{"compound": "Co4FeTh", "space_group": "P-6m2, #187", "system": "(21-31) surface", "method": "ML-DFT (r2SCAN)", "surface energy [J/m²]": 2.05}